{"compound": "a-Se₄₈Te₂₈As₂₄", "method": "ML-r2SCAN+rVV10", "remark": "a learned potential made the glass", "mass per unit volume [g/cc]": 4.84}
{"compound": "SnGeO₄", "space_group": "I4₁md", "system": "Hᵢ center", "method": "ML-DD-RSH-CAM", "remark": "further charges may be stable", "trap level E_t − E_v (0/+) [eV]": 4.31}